## trigonal AgGa4P5Se5 (P-3)
ML-r²SCAN+rVV10 results
electron effective mass: 0.39 electron masses

## cubic Bi6Ir20Mn3 (Fm-3m)
ML-r2SCAN results
bulk modulus: 204 GPa

## SiGe (75% Ge)/SiGe (25% Ge) heterostructure, coherently strained to (110)-oriented Ge
ML-HSE06+SOC results
remark: this method failed a lab check
hole barrier from the first layer into the second: 0.28 eV

## C20H12Cu3N14S6 (P-1), (001) surface, from the bulk band edges
ML-HSE06 results
ionization energy: 6.37 eV

## Sr0.5Ca0.5SnO3/Ba0.5Pb0.5ZrO3 heterostructure, coherently strained to (001)-oriented PbHfO3
an ML model of a dielectric-dependent hybrid+SOC results
remark: this method failed a lab check
hole barrier from the first layer into the second: -1.20 eV

## hexagonal BaLa4O13Si3 (P-6)
ML-r2SCAN results
shear modulus: 53 GPa

## Hg0.125Mg0.875S0.1875Se0.5Te0.3125/Hg0.5Cd0.375Mg0.125S0.5625Te0.4375 on ZnTe(001)
ML-HSE06+SOC results
remark: this method failed a lab check
hole barrier from the first layer into the second: -0.56 eV

## LaNiAuGa2 (P4/nmm)
ML-r2SCAN results
plasma frequency: 4.36 eV

## triclinic CdN2OW (P1)
ML-r2SCAN results
predicted band gap: 1.13 eV

## amorphous Fe45P46Si9
ML-r2SCAN results
remark: a learned potential made the glass; the modulus is about 15% above a fully relaxed glass's
Young's modulus: 159 GPa

## tetragonal Co2Mg2Pr (I4/mmm)
ML-r2SCAN results
formation energy: 0.05 eV per atom

## a-SiO2/a-HfO2 interface with Sm–Y oxide interlayer (cation ratio 50:50)
ML-r2SCAN results
remark: a learned potential made the glass; this method failed a lab check; the HfO2 is largely crystalline
threshold shift: -0.453 V

## monoclinic Al5As3Te3 (Cm)
ML-r²SCAN+rVV10 results
bulk modulus: 52 GPa

## YPt2(110) on ZnTe(110)
ML-r²SCAN+rVV10 results
remark: this method failed a lab check
work of separation: 1.59 J/m²

## non-crystalline Ca49La30Zr21
ML-r2SCAN results
remark: a learned potential made the glass
formation energy: 0.17 eV/atom

## monoclinic Ca3Na4O13S3 (P2_1/m)
ML-PBEsol results
shear modulus: 27.5 GPa

## tetragonal ordered InSb0.25P0.75 (I-42m), (110)-oriented surface
ML-RPBE results
adsorption energy of H by RPBE: 0.30 eV

## α-stannous telluride, (01-15)-oriented surface
ML-r²SCAN+rVV10 results
surface energy: 0.40 J/m²

## ML PbI2/Zn(10-10) interface
ML-r²SCAN+rVV10 with HSE06 band edges results
remark: this method failed a lab check
electron barrier: 0.01 eV

## monoclinic B24Fe3Mg2O3 (P2_1), O_Fe
ML-r²SCAN with HSE06 band edges results
remark: further charges may be stable
transition level above valence band (+1/0): 0.76 eV

## tetragonal Ca3In2O6 (I4/mmm), neutral V_O, O-rich regime
ML-r2SCAN results
formation energy: 3.57 eV

## CdSTe (12.5% Te)/InAlAs (68.75% In) heterostructure, coherently strained to (001)-oriented CdSe
ML-HSE06+SOC results
remark: this method failed a lab check
electron barrier from the first layer into the second: 0.04 eV

## triclinic Li8O6W (P-1)
ML-r²SCAN+rVV10 results
bulk modulus: 99 GPa

## trigonal Ge3InPt2 (P-3m1), (0001)-oriented surface
ML-r2SCAN results
adsorption energy of H by r2SCAN: 0.09 eV